Properties predicted by machine learning for materials that may not exist:

Calculations on β-AlIn0.25Ga0.75O3/β-In0.25Ga1.75O3 on β-Al0.25In0.25Ga1.5O3(−201) with an ML model of a dielectric-dependent hybrid + SOC (remark: this method failed a lab check) yield an Ev(β-AlIn0.25Ga0.75O3) - Ev(β-In0.25Ga1.75O3) of -0.18 eV.

With an ML model of a dielectric-dependent hybrid + SOC, we obtain for BiYO3/BaZr0.5Sn0.5O3 on NaNbO3(001) (remark: this method failed a lab check) an Ev(BiYO3) - Ev(BaZr0.5Sn0.5O3) of 1.63 eV.

Calculations on β-In0.25Ga1.75O3/β-Al1.25Ga0.75O3 on β-Al1.25Ga0.75O3(010) with an ML model of a dielectric-dependent hybrid + SOC (remark: this method failed a lab check) yield an Ev(β-In0.25Ga1.75O3) - Ev(β-Al1.25Ga0.75O3) of 0.10 eV.

With an ML model of a dielectric-dependent hybrid + SOC, we obtain for β-AlGaO3/β-Al1.5In0.5O3 on β-AlIn0.25Ga0.75O3(−201) (remark: this method failed a lab check) an Ev(β-AlGaO3) - Ev(β-Al1.5In0.5O3) of -0.16 eV.

With an ML model of a dielectric-dependent hybrid + SOC, we obtain for the interface of β-Al0.5Ga1.5O3 with β-Al0.5In0.5GaO3 on a (−201) β-Al0.75Ga1.25O3 substrate (remark: this method failed a lab check) an Ev(β-Al0.5Ga1.5O3) - Ev(β-Al0.5In0.5GaO3) of -0.49 eV.

Calculations on the interface of Sr0.5Pb0.5TiO3 with NaSbO3 on a (001) Ca0.5Pb0.5Sn0.5Ti0.5O3 substrate with an ML model of a dielectric-dependent hybrid + SOC (remark: this method failed a lab check) yield an Ev(Sr0.5Pb0.5TiO3) - Ev(NaSbO3) of 1.84 eV.

Calculations on β-Al0.5In0.25Ga1.25O3/β-Al0.75Ga1.25O3 on β-Al0.25Ga1.75O3(−201) with an ML model of a dielectric-dependent hybrid + SOC (remark: this method failed a lab check) yield an Ev(β-Al0.5In0.25Ga1.25O3) - Ev(β-Al0.75Ga1.25O3) of 0.28 eV.

Calculations on the interface of KTa0.5Sb0.5O3 with BiScO3 on a (001) Ba0.5Ca0.5Zr0.5Hf0.5O3 substrate with an ML model of a dielectric-dependent hybrid + SOC (remark: this method failed a lab check) yield an Ev(KTa0.5Sb0.5O3) - Ev(BiScO3) of -0.90 eV.

Calculations on the interface of β-Al0.5In0.25Ga1.25O3 with β-AlIn0.25Ga0.75O3 on a (−201) β-Al1.5Ga0.5O3 substrate with an ML model of a dielectric-dependent hybrid + SOC (remark: this method failed a lab check) yield an Ev(β-Al0.5In0.25Ga1.25O3) - Ev(β-AlIn0.25Ga0.75O3) of 0.21 eV.

Calculations on β-Al1.25In0.25Ga0.5O3/β-Al1.5In0.25Ga0.25O3 on β-In0.25Ga1.75O3(010) with an ML model of a dielectric-dependent hybrid + SOC (remark: this method failed a lab check) yield an Ev(β-Al1.25In0.25Ga0.5O3) - Ev(β-Al1.5In0.25Ga0.25O3) of 0.05 eV.

Calculations on the interface of β-AlScO3 with β-Ga2O3 on a (010) β-Ga2O3 substrate with an ML model of a dielectric-dependent hybrid + SOC (remark: this method failed a lab check) yield an Ev(β-AlScO3) - Ev(β-Ga2O3) of 0.05 eV.

With an ML model of a dielectric-dependent hybrid + SOC, we obtain for La0.5Bi0.5ScO3/Na0.5Ag0.5TaO3 on SrTiO3(001) (remark: this method failed a lab check) an Ev(La0.5Bi0.5ScO3) - Ev(Na0.5Ag0.5TaO3) of 0.48 eV.

Calculations on La0.5Y0.5Al0.5Sc0.5O3/CaZrO3 on PbTiO3(001) with an ML model of a dielectric-dependent hybrid + SOC (remark: this method failed a lab check) yield an Ev(La0.5Y0.5Al0.5Sc0.5O3) - Ev(CaZrO3) of 0.41 eV.

Calculations on the interface of β-Al1.5In0.5O3 with β-Al1.25In0.5Ga0.25O3 on a (010) β-Al0.5In0.25Ga1.25O3 substrate with an ML model of a dielectric-dependent hybrid + SOC (remark: this method failed a lab check) yield an Ev(β-Al1.5In0.5O3) - Ev(β-Al1.25In0.5Ga0.25O3) of -0.09 eV.

With an ML model of a dielectric-dependent hybrid + SOC, we obtain for the interface of KNbO3 with Sr0.5Pb0.5HfO3 on a (001) Sr0.5Ca0.5HfO3 substrate (remark: this method failed a lab check) an Ev(KNbO3) - Ev(Sr0.5Pb0.5HfO3) of -0.66 eV.

With an ML model of a dielectric-dependent hybrid + SOC, we obtain for the interface of β-In0.25Ga1.75O3 with β-Al0.75Ga1.25O3 on a (010) β-In0.25Ga1.75O3 substrate (remark: this method failed a lab check) an Ev(β-In0.25Ga1.75O3) - Ev(β-Al0.75Ga1.25O3) of -0.08 eV.

With an ML model of a dielectric-dependent hybrid + SOC, we obtain for La0.5Bi0.5ScO3/K0.5Na0.5NbO3 on SrTiO3(001) (remark: this method failed a lab check) an Ev(La0.5Bi0.5ScO3) - Ev(K0.5Na0.5NbO3) of 1.03 eV.

With an ML model of a dielectric-dependent hybrid + SOC, we obtain for β-Al0.75In0.25GaO3/β-Al0.5Ga1.5O3 on β-Al0.75In0.5Ga0.75O3(010) (remark: this method failed a lab check) an Ev(β-Al0.75In0.25GaO3) - Ev(β-Al0.5Ga1.5O3) of -0.08 eV.

With an ML model of a dielectric-dependent hybrid + SOC, we obtain for β-Al0.25In0.25Ga1.5O3/β-Al0.75Ga1.25O3 on β-Al0.25Ga1.75O3(010) (remark: this method failed a lab check) an Ev(β-Al0.25In0.25Ga1.5O3) - Ev(β-Al0.75Ga1.25O3) of 0.00 eV.

With an ML model of a dielectric-dependent hybrid + SOC, we obtain for the interface of K0.5Ag0.5NbO3 with CaZrO3 on a (001) KTa0.5Sb0.5O3 substrate (remark: this method failed a lab check) an Ev(K0.5Ag0.5NbO3) - Ev(CaZrO3) of 0.79 eV.

With an ML model of a dielectric-dependent hybrid + SOC, we obtain for the interface of KTa0.5Nb0.5O3 with La0.5Y0.5ScO3 on a (001) LaAlO3 substrate (remark: this method failed a lab check) an Ev(KTa0.5Nb0.5O3) - Ev(La0.5Y0.5ScO3) of -0.24 eV.

With an ML model of a dielectric-dependent hybrid + SOC, we obtain for the interface of LaAl0.75Ga0.25O3 with LaAl0.25Sc0.75O3 on a (001) NdGaO3 substrate (remark: this method failed a lab check) an Ev(LaAl0.75Ga0.25O3) - Ev(LaAl0.25Sc0.75O3) of -0.11 eV.

With an ML model of a dielectric-dependent hybrid + SOC, we obtain for the interface of NaTaO3 with PbSnO3 on a (001) NdScO3 substrate (remark: this method failed a lab check) an Ev(NaTaO3) - Ev(PbSnO3) of -0.60 eV.

Calculations on the interface of La0.5Bi0.5AlO3 with PbTiO3 on a (001) SrTiO3 substrate with an ML model of a dielectric-dependent hybrid + SOC (remark: this method failed a lab check) yield an Ev(La0.5Bi0.5AlO3) - Ev(PbTiO3) of -0.95 eV.